Surrogate-model predictions

Calculations on ScPt3(110)/Cu3NbSe4(110) with estimated r²SCAN+rVV10 (remark: this method failed a lab check: work of separation) yield a work of separation of 2.21 J/m².
Calculations on I4/mmm Ba3In2O6(001) on F-43m TaRuSb(100) with estimated r²SCAN+rVV10 yield a work of separation of 1.39 J/m².
With estimated r²SCAN+rVV10, we obtain for Ga(111)/Cr3C2(001) a work of separation of 3.18 J/m².
With estimated r²SCAN+rVV10, we obtain for Pnma PdGe(011) on P42/mnm SnO2(101) (remark: this method failed a lab check: work of separation) a work of separation of 1.33 J/m².
With estimated r²SCAN+rVV10, we obtain for Pd(110)/HfSe3(001) (remark: this method failed a lab check: work of separation) a work of separation of 1.77 J/m².
Calculations on PbI2(0001)/Ag2BaS2(0001) with estimated r²SCAN+rVV10 yield a work of separation of 0.37 J/m².
With estimated r²SCAN+rVV10, we obtain for Sb2Se3(100)/AlAs(110) a work of separation of 0.41 J/m².
With estimated r²SCAN+rVV10, we obtain for Fm-3m LaTe(100) on I4/m Ti4O5(001) a work of separation of 1.42 J/m².
Calculations on Pt(001) in contact with MoB2(01−12) (rhombohedral MoB2 type) with estimated r²SCAN+rVV10 (remark: this method has passed no lab check, and failed one on pairs that react) yield a work of separation of 4.53 J/m².
With estimated r²SCAN+rVV10, we obtain for Ni3Si(100)/Sr3SiO(100) (remark: this method failed a lab check: work of separation) a work of separation of 2.14 J/m².
With estimated r²SCAN+rVV10, we obtain for TaB2(0001)/LuS(100) a work of separation of 3.15 J/m².
With estimated r²SCAN+rVV10, we obtain for I4/m Ti4O5(100) on Fm-3m Ag(110) a work of separation of 1.51 J/m².
With estimated r²SCAN+rVV10, we obtain for PtSi(011)/Ni3S2(10-11) a work of separation of 1.59 J/m².
With estimated r²SCAN+rVV10, we obtain for TiTe2(0001)/Ba3As2O8(0001) (remark: this method failed a lab check: work of separation) a work of separation of 0.25 J/m².
Calculations on CaAgAs(10-10)/SrS(100) with estimated r²SCAN+rVV10 yield a work of separation of 0.79 J/m².
With estimated r²SCAN+rVV10, we obtain for NbRuSb(100)/ZnAl2Te4(100) a work of separation of 1.22 J/m².